ML estimates for known or invented materials (not simulated directly):

We ran ML-r2SCAN with HSE06 band edges on O vacancy in KAsO3 (space group C2/m) (remark: further charges may be stable) and found that its (+/0) defect level above the top of the valence band is 2.3 eV.